Learned estimates of DFT results for known or invented materials (not first-principles results)

Ti2Sc2O (P4/nmm) was studied in ML-r²SCAN+rVV10, where its predicted band gap equals 0.0 eV.